These calculated values have been blurred a little, so none is exact

According to approximate HSE06, the nearest-neighbour configuration of Cl at a site normally held by O and Mg on the Al sublattice in alpha-Al2O3 has a transition level above valence band (+2/0) of 0.77 eV.